ordered Zr₂Ta₀.₇₅Nb₀.₂₅Mo₀.₂₅W₀.₇₅N₄(010) surface [Cm] by ML-r2SCAN → work function 3.4 eV
WPd₃Ir₃(0001) surface [P6₃/m] by ML-r2SCAN → work function 5.2 eV
CaAu10Al2 [Fmmm], (001) surface by ML-r2SCAN → work function 4.6 eV
trirutile manganese antimonate(112) surface by ML-r2SCAN → work function 5.7 eV